ML-r²SCAN predicts that PaNbO5 (P2221) has a hole density of states mass of 3.2 m_e.
ML-r²SCAN predicts that Tl2CuPu3O12 (C2/m) has a hole density of states mass of 5 m_e.
ML-r²SCAN+rVV10 gives C36H34N2NiZn6 (P-1) a hole density of states mass of 9 m_e.
ML-r²SCAN+rVV10 predicts that UB19H24C8O10 (P-1) has a hole density of states mass of 15 m_e.
ML-r²SCAN gives SrAs6N12H4 (I-42m) a hole density of states mass of 7 m_e.
ML-r²SCAN+rVV10 gives CdC12La2H10Br2 (P-1) a hole density of states mass of 3.4 m_e.
ML-r²SCAN+rVV10 gives Mn3Se2S (Cmc21) a hole density of states mass of 3.5 m_e.
ML-r²SCAN+rVV10 gives Rb3AlSb2 (Ibam) a hole density of states mass of 2.3 m_e.
ML-r²SCAN+U+rVV10 predicts that Mn2PaCl6 (C2/m) has a hole density of states mass of 11 m_e.
ML-r²SCAN+rVV10 predicts that POF4 (P63/m) has a hole density of states mass of 28 m_e.
ML-r²SCAN predicts that La6RhGe2S14 (P1) has a hole density of states mass of 6 m_e.
ML-r²SCAN+rVV10 predicts that Li5Y2Er3Zn5Te15 (C2/m) has a hole density of states mass of 0.8 m_e.
ML-r²SCAN+U predicts that CaGeO(PO4) (C2/c) has a hole density of states mass of 6 m_e.
ML-r²SCAN predicts that Cd3Lu2MoO9 (P-3m1) has a hole density of states mass of 5 m_e.
ML-r²SCAN predicts that NaZnZr2F11 (Fmmm) has a hole density of states mass of 7 m_e.
ML-r²SCAN+U predicts that Ca2NiSnO4 (P2/m) has a hole density of states mass of 2.1 m_e.